Estimates, from a fitted model

compound | ML-estimated band gap [electron-volts]
Ba1 S4 Ta1 Tl1: 2.06
K0.95Ba0.05MnSb: 0.88
Ba1 Fe6 Hg1 Ni15 S23: 0.66
Gd4 Mn1 O4 S4: 2.12
Pb1 Se4 Sr1 Zn1: 1.55
Zn4As3: 0.95
Ga5.187Cu1.222Se6.0728S1.5182: 1.97
Na3PS3.8Se0.2: 3.33
CsPbBr0.8F2.2: 3.72
Al1 Ba2 Te5 Y1: 1.46
W0.96Mo0.04S2 (space group R3m): 2.12
Ba2.76Sr0.24Sb2SnSe8: 1.01
Cd3 Te4 Tl2: 1.30
ZrTaN2.8O0.2: 1.81
Cd1 Ge1 N2: 2.24
LiSc(SO3)2: 5.76